{"formula": "a-Hf20As35Se45", "xc": "ML-r²SCAN+rVV10", "remark": "a learned potential made the glass", "density [g cm⁻³]": 6.25}